Surrogate-model predictions

Q: What does ML-estimated HSE06 give for the Hf_La-Nb_La complex in hexagonal La2O3 (remark: shallow levels aren't counted)?
A: The -1/-2 charge-state transition energy above the VBM is 4.99 eV.

Task: estimate the ML-HSE06 result for Y on Hf's site next to a vacancy of Zr in HfZrO4 (space group Pc) (an ordered alloy) (remark: shallow levels aren't counted).
Answer: 0/-1 ionization level above the VBM 1.04 eV

Task: estimate the ML-estimated HSE06 result for the Be_Si-Te_O complex in HfSiO4 (space group I41/amd).
Answer: fixed-charge binding energy for Be_Si(-2) + Te_O(+2) → Be_Si–Te_O(0) 3.9 eV

Task: estimate the ML-HSE06 result for substitutional Nb on the Ga sublattice beside F in place of one O atom in monoclinic Ga2O3.
Answer: stabilization energy of the pair in F_O(+1) + Nb_Ga(0) → F_O–Nb_Ga(+1) 0.02 eV

Task: estimate the ML-estimated HSE06 result for Na on Mo's site next to O on S's site in bulk 2H-MoS2.
Answer: binding energy associated with Na_Mo(-2) + O_S(0) → Na_Mo–O_S(-2) 0.94 eV

Task: estimate the estimated HSE06 result for As on O's site next to C on O's site in alpha-Al2O3 (space group R-3c).
Answer: pair binding energy (As_O(+1) + C_O(+2) → As_O–C_O(+3)) 3.26 eV

Task: estimate the ML-predicted r2SCAN result for Si-site H with an adjacent Si vacancy with charge -1 in Si (diamond-cubic).
Answer: energy barrier for diffusion (excluding formation) 1.54 eV

Task: estimate the surrogate r2SCAN result for diffusing Cr interstitials in charge state +3 in germanium.
Answer: energy barrier for diffusion (excluding formation) 0.96 eV

Task: estimate the estimated HSE06 result for the first-neighbour pair formed by a single Si vacancy and substitutional F on the Si site in 3C-SiC (remark: shallow levels aren't counted).
Answer: ε(+1/0) − E_V 1.16 eV

Task: estimate the estimated HSE06 result for Ti at a site normally held by Al immediately neighbouring Sn substituting for Al in wurtzite AlN.
Answer: pair binding energy (Sn_Al(+1) + Ti_Al(+1) → Sn_Al–Ti_Al(+2)) -0.53 eV

Task: estimate the surrogate HSE result for a complex of Zn at the Ga position and a vanadium interstitial in zinc blende gallium(III) phosphide (space group F-43m, #216).
Answer: pairing energy (isolated defects minus complex) for EF at the CBM 0.19 eV

Q: What does ML-estimated HSE06 give for interstitial Ni beside La at a Hf site in monoclinic HfO2 (space group P21/c)?
A: The binding energy (positive if they attract) (La_Hf(-1) + Ni_i(0) → La_Hf–Ni_i(-1)) is 0.35 eV.

Task: estimate the ML-r2SCAN result for mobile interstitial Pd in charge state +2 in YF3 (orthorhombic).
Answer: migration barrier 1.81 eV

Q: What does surrogate HSE06 give for a complex of an interstitial K atom and Cu at an interstitial site at nearest-neighbour separation in wurtzite BeO (remark: shallow levels aren't counted)?
A: The transition level below conduction band (+3/+2) is 7.31 eV.

Task: estimate the estimated HSE06 result for As on O's site next to Ta on Zr's site in monoclinic ZrO2 (remark: shallow levels aren't counted).
Answer: thermodynamic +2/0 level above the valence band 2.2 eV

Task: estimate the estimated HSE06 result for the Al_Si substitutional defect directly beside an interstitial O atom in zinc-blende SiGe (an ordered alloy).
Answer: neutral-state association energy 0.17 eV

Task: estimate the ML-predicted HSE06 result for the nearest-neighbour pair of Cd substituting for Si and one Sn atom in place of a host Si atom in β-Si3N4.
Answer: pair binding energy at total charge -1 0.04 eV

Q: What does ML-HSE06 give for Li in place of one In atom next to Mo substituting for In in bixbyite In2O3?
A: The binding energy for Li_In(-1) + Mo_In(+3) → Li_In–Mo_In(+2) is 1.7 eV.

Q: What does ML-estimated HSE06 give for Al on In's site next to S on P's site in zinc-blende InP?
A: The stabilization energy of the pair in Al_In(0) + S_P(+1) → Al_In–S_P(+1) is -0.06 eV.

Q: What does ML-HSE06 give for the 1NN complex of the In_B substitutional defect with the Al-on-B substitution in h-BN (remark: shallow levels aren't counted)?
A: The transition level for -1/-2 relative to the VBM is 4.91 eV.

Task: estimate the surrogate HSE06 result for the Mn_Ga-Sn_Ga pair in zinc-blende GaAs.
Answer: E_B (neutral) 1.32 eV

Task: estimate the ML-estimated HSE06 result for a nearest-neighbor pair of Si replacing a Ga atom and Al in place of one In atom in In0.5Ga0.5As, with In and Ga in alternate (001) planes (the real alloy is mostly random).
Answer: energy gain upon Al_In(0) + Si_Ga(+1) → Al_In–Si_Ga(+1) -0.05 eV

Q: What does estimated HSE06 give for C on O's site next to interstitial Mn in B4 ZnO (remark: shallow levels aren't counted)?
A: The +2/+1 transition level relative to the CBM (downward) is 1.07 eV.

Q: What does ML-estimated HSE06 give for an O atom occupying a C site beside In substituting for C in diamond (C)?
A: The binding energy (attraction positive) for In_C(-1) + O_C(-1) → In_C–O_C(-2) is 3.55 eV.

Q: What does surrogate r2SCAN give for O_Ni bound to a nearest-neighbour Ni vacancy in NiSi (space group Pnma) (orthorhombic)?
A: The migration barrier is 2.09 eV.

Q: What does surrogate r2SCAN give for the +5 state of interstitial Ta atoms in zinc-blende CdTe?
A: The migration energy is 1.76 eV.

Q: What does estimated HSE06 give for the F_S substitutional defect as a nearest neighbour of the Sc-on-Zn substitution in zinc-blende ZnS (space group F-43m)?
A: The neutral binding energy is 1.92 eV.

Task: estimate the surrogate HSE06 result for zinc in place of one gallium atom beside rhenium on the gallium site in zinc-blende GaSb (space group F-43m) (remark: shallow levels aren't counted).
Answer: transition level above valence band (+1/0) 0.26 eV

Task: estimate the surrogate HSE06 result for one H atom in an interstitial position paired with B occupying one Ge site at nearest-neighbour distance in hexagonal GeO2.
Answer: pair binding energy at total charge +1 0.66 eV

Task: estimate the ML-estimated HSE06 result for the Co interstitial adjacent to Hf substituting for Mg in periclase (MgO) (remark: shallow levels aren't counted).
Answer: 0/-1 thermodynamic level (from VBM) 6.13 eV

Q: What does ML-HSE06 give for Ca on In's site next to Sn on In's site in InGaZnO4 (space group P2/m) (an ordered alloy)?
A: The binding energy (positive if they attract) (Ca_In(-1) + Sn_In(+1) → Ca_In–Sn_In(0)) is 0.4 eV.

Q: What does ML-HSE06 give for the Sn-on-Al substitution paired with the H interstitial at nearest-neighbour distance in B3 AlAs (remark: shallow levels aren't counted)?
A: The +2/0 ionization level above the VBM is 0.52 eV.